Rough figures, taken from calculations and perturbed at random

Calculations on Mg on In's site next to N on O's site in bixbyite In2O3 (space group Ia-3) with approximate HSE06 yield a trap level Et − Ev (1-/1+) of 2.37 eV.